Machine-learning estimates

[ML-RPBE] C8H22N2O7(011) surface (space group #4): adsorption energy of H by RPBE = 0.8 eV
[ML-r²SCAN+rVV10] Ca4S3Se (space group #65): bulk modulus = 61 GPa